Estimates for ideal, clean interfaces

LaSF(001) covered by Co2FeAl(100); estimated r2SCAN+rVV10 (remark: this method failed a lab check: work of separation); W_sep 2.64 J m-2